Properties predicted by machine learning for known or invented materials (not simulated directly).

* BaK2Sc2Te6Zn [P-1]: ML-r²SCAN+rVV10 and r²SCAN Fröhlich electron-phonon coupling parameter for holes 1.42
* LiRbSe3 [C2/c]: ML-r²SCAN+rVV10 splitting of the top two valence bands 0.190 eV
* Li2CeNaF8 [P-1]: ML-r²SCAN+U shifted to the HSE06 gap V-number 14.6
* Ba3LuLa9O18 [P63/m]: ML-r2SCAN meta-GGA mean atomic volume 18.2 Å3/atom